ML-DFT-r2SCAN gives the (102) face of tetragonal ThPS in P4/nmm a work function Φ of 3.30 eV. ML-DFT-r2SCAN predicts that K2ZnPuTe4 in Pmn21 (remark: without LO-TO splitting) has a highest Γ-point phonon frequency of 190 cm-1.